Compound  Symmetry  Functional  Small-sphere absorption in water over the 700–1350 nm range [μm²/μm³]
BiMgSnSb  I4/mmm, tetragonal  ML-r2SCAN+rVV10  3.22